Formula	Space group	System	Functional	Result
ScTl3Sb2S6	#12	300 K	ML-r²SCAN+rVV10	heat-capacity-weighted relative anharmonic linewidth (% of phonon frequency) 7.9
AlInAg2Te4	#82	neutral Te-site vacancy (V_Te), in the tellurium-rich limit	ML-r²SCAN+rVV10	ΔM_tot 0.0 μB
CoSe2C2N2	#12	-	ML-r²SCAN+rVV10	max. phononic bandgap width 1390 cm⁻¹
AuMn2C	#194	-	ML-DFT (r2SCAN)	maximum sphere-projected spin moment 2.9 μB